formula; space group; theory; result
BiAl(PrO3)2; C2; ML-r2SCAN+rVV10; mean atomic volume 13 Å3/atom
Fm-3m NaI(100) on I41/a CaMoO4(001); -; ML-r2SCAN+rVV10; shortest interatomic distance across the interface 2.4 Å
CaSr3Si2; Pmc21; ML-r²SCAN; largest piezoelectric energy harvesting (PEH) figure of merit 0.3 GPa
Co(0001) on C(001) (diamond structure); -; ML-r2SCAN+rVV10; interfacial spacing d 1.8 Å